Properties predicted by machine learning (not first-principles results):

compound	symmetry	method	remark	result
amorphous Si0.56Ta0.3Mg0.14O2.01	-	ML-r2SCAN with HSE06's shift	a learned potential made the glass; this method failed a lab check	estimated Tauc-plot optical bandgap 5.18 eV
(111) Co2AlP surface	Pm-3m, cubic	ML-DFT (r2SCAN)	-	γ_surf 1.36 J/m²